ML-r2SCAN gives Ag₂Al₁₄Hf₃Sr [R3m] an imaginary dielectric function ε2 (interband only) at 1.5 eV of 39.

ML-r2SCAN gives Pd₄Sc₃Y₂ [Pmm2] an imaginary dielectric function ε2 (interband only) at 1.5 eV of 20.

ML-r2SCAN predicts that Ga₄Cu₃Ca₂Ge [P-4m2] has an imaginary dielectric function ε2 (interband only) at 1.5 eV of 18.

ML-r2SCAN predicts that InAuMgLa [F-43m] has an imaginary dielectric function ε2 (interband only) at 1.5 eV of 32.

ML-r²SCAN+rVV10 predicts that Sr2MoAu [R3m] has an imaginary dielectric function ε2 (interband only) at 1.5 eV of 15.

ML-r2SCAN predicts that Zr6Al2N [Fm-3m] has an imaginary dielectric function ε2 (interband only) at 1.5 eV of 21.

ML-r²SCAN+rVV10 gives Cu₃Te₄ [C2/m] an imaginary dielectric function ε2 (interband only) at 1.5 eV of 17.

ML-r²SCAN+rVV10 gives SePdSb [I41md] an imaginary dielectric function ε2 (interband only) at 1.5 eV of 18.

ML-r2SCAN predicts that CaIn2SiAu5 [Amm2] has an imaginary dielectric function ε2 (interband only) at 1.5 eV of 30.

ML-r²SCAN+rVV10 gives BaSnBi [Cm] an imaginary dielectric function ε2 (interband only) at 1.5 eV of 20.

ML-r2SCAN predicts that Ti₃Pd₄Sc₂ [C2/m] has an imaginary dielectric function ε2 (interband only) at 1.5 eV of 25.

ML-r²SCAN+rVV10 gives AgLa₄Te₃ [Cmmm] an imaginary dielectric function ε2 (interband only) at 1.5 eV of 9.

ML-r2SCAN predicts that SnRh₂Y₂ [P4/mbm] has an imaginary dielectric function ε2 (interband only) at 1.5 eV of 25.

ML-r2SCAN gives InTi₈Y₃ [R3m] an imaginary dielectric function ε2 (interband only) at 1.5 eV of 29.

ML-r2SCAN gives PtHf2Si2S [P4/mmm] an imaginary dielectric function ε2 (interband only) at 1.5 eV of 18.

ML-r²SCAN+rVV10 gives SnPSe₄ [C2/m] an imaginary dielectric function ε2 (interband only) at 1.5 eV of 3.3.

ML-r2SCAN gives NdBe2Cu2P2Ru2 [P3m1] an imaginary dielectric function ε2 (interband only) at 1.5 eV of 21.

ML-r2SCAN predicts that Mg11Ni4Ag12Sn5 [R-3m] has an imaginary dielectric function ε2 (interband only) at 1.5 eV of 18.

ML-r2SCAN predicts that Pd₂Ca [Imma] has an imaginary dielectric function ε2 (interband only) at 1.5 eV of 24.

ML-r2SCAN predicts that NiAgSr₂N₂ [Pmmm] has an imaginary dielectric function ε2 (interband only) at 1.5 eV of 2.8.

ML-r2SCAN predicts that Pt₃Ni₄Co [C2/m] has an imaginary dielectric function ε2 (interband only) at 1.5 eV of 34.

ML-r2SCAN predicts that CuZnSc [Pm] has an imaginary dielectric function ε2 (interband only) at 1.5 eV of 23.

ML-r2SCAN predicts that In₄Sn₂Ge₂Bi [I4/mmm] has an imaginary dielectric function ε2 (interband only) at 1.5 eV of 47.

ML-r2SCAN gives Ba₂CrSi₃Tc₅Pt₃ [F-43m] an imaginary dielectric function ε2 (interband only) at 1.5 eV of 27.